According to ML-r2SCAN+rVV10, Mg2GeTe4 (space group I-42m, #121) has a mn* parallel to the (001) plane of 0.56 mₑ.

According to ML-r2SCAN+rVV10, HgIn4GeTeS4 (space group I-42d, #122) has a mn* parallel to the (001) plane of 0.101 mₑ.

According to ML-r2SCAN, thallium silver aluminum sulfide (TlAg2AlS4) (space group I-4, #82) has a mn* parallel to the (001) plane of 0.188 mₑ.

According to ML-r2SCAN+U, gadolinium indium nickel oxide (Gd2In6Ni7O19) (space group I4/mmm, #139) has a mn* parallel to the (001) plane of 0.32 mₑ.

At the ML-r2SCAN level, BiYMoO6 (space group P-31c) shows a mn* parallel to the (001) plane of 0.95 mₑ.

At the ML-r2SCAN+rVV10 level, cesium strontium telluride (Cs2Sr4Te5) (space group P-3m1, #164) shows a mn* parallel to the (001) plane of 0.43 mₑ.

At the ML-r2SCAN level, cesium barium uranium oxide (CsBaUO4) (space group I4mm, #107) shows a mn* parallel to the (001) plane of 2.05 mₑ.

According to ML-r2SCAN+rVV10, As2SeO2 (space group R-3m, #166) has a mn* parallel to the (001) plane of 0.32 mₑ.

According to ML-r2SCAN, Ca4ZrTi3S12 (space group P4/mnc) has a mn* parallel to the (001) plane of 0.86 mₑ.

According to ML-r2SCAN+rVV10, Cs2TeI4Cl2 (space group I4/mmm, #139) has a mn* parallel to the (001) plane of 0.35 mₑ.

At the ML-r2SCAN level, Sc2Pa5Ga3O20 (space group R3) shows a mn* parallel to the (001) plane of 23.5 mₑ.

At the ML-r2SCAN level, zinc nitride (ZnN4) (space group P41212, #92) shows a mn* parallel to the (001) plane of 3.3 mₑ.

According to ML-r2SCAN+rVV10, barium indium telluride (BaIn2Te4) (space group I4/m, #87) has a mn* parallel to the (001) plane of 0.34 mₑ.

According to ML-r2SCAN, U3Sr2SO12 (space group R-3m, #166) has a mn* parallel to the (001) plane of 20.8 mₑ.

According to ML-r2SCAN+U, tungsten titanium oxide (WTiO4) (space group I-4m2, #119) has a mn* parallel to the (001) plane of 0.75 mₑ.

At the ML-r2SCAN level, YMgPS (space group R3m, #160) shows a mn* parallel to the (001) plane of 0.36 mₑ.